Estimated by a model fitted to DFT

ML-estimated r2SCAN+rVV10 gives zircon-type YVO4(100) deposited on rhombohedral Ca2PI(0001) a work per unit area to separate the interface into two free surfaces of 0.22 J m-2.
ML-estimated r2SCAN+rVV10 predicts that orthorhombic Y3Ge5(010) deposited on triclinic CaGe2O5(10-1) (remark: this method failed a lab check: work of separation) has a work per unit area to separate the interface into two free surfaces of 1.69 J m-2.
ML-estimated r2SCAN+rVV10 predicts that hexagonal MoC(10-10) deposited on α-Zn2SiO4(11-20) (remark: this method failed a lab check: work of separation) has a work per unit area to separate the interface into two free surfaces of 1.45 J m-2.
ML-estimated r2SCAN+rVV10 gives tetragonal Mo2B(001) deposited on fcc Rh(100) a work per unit area to separate the interface into two free surfaces of 6.28 J m-2.